# A fitted model's guesses for possibly hypothetical materials

two-layer Pt3S2; ML-r2SCAN+rVV10 (remark: this method failed a lab check); W_sep: 0.530 J/m^2
BaEuBeAs2 (R3m); ML-HSE06; estimated energy gap: 0.34 eV